Estimates, from a fitted model

# ML-estimated characteristic Debye temperature [K]; ML-estimated bulk modulus [gigapascals]
AgPRh5 [P4/mmm] is 318 210
Ca0.8379In0.0931Mg2.061Al0.008 is 353 33
CIr2Pt2Tb is 244 240
Ag18C6O3Re2 is 189 90
V0.15Hf0.85Zn2 is 293 120
Ca0.42Sr0.58Co1.92As2 [I4/mmm] is 270 63
Pt3Si5Yb2 is 295 150
PdSe5Ta is 184 35
CeSi4V is 470 120
K4N7Sn2 is 282 36
K2HgSnTe4 is 133 17
Ca4BiAsO [I4mm] is 297 55
Bi5Eu5Ga4 is 166 40
C2FeLa is 441 150
H2O4Sn2Sr is 252 26
GeNbNi is 392 180
Co3MoSi4 is 587 210
As2Cr is 431 120
Mn5Te4Zr2 is 238 49
ErMn2Ge2 is 325 100
Ba0.816Sr0.034Ru4P12 is 551 170
NbPd2Sn is 172 160
Tb0.95Pr0.05 is 168 39
AgTe2Yb is 162 48